Crystal & Symmetry & Theory & Result \\
\hline
Ba2Si5N8 & Pmn21 & ML-r²SCAN & widest gap in the phonon density of states 20 cm-1 \\
Na(110) (Im$\bar{3}$m)/GeTe(11$\bar{2}$0) (R3m) & - & ML-r2SCAN+rVV10 & minimum distance across the interface d$_{min}$ 2.94 angstrom \\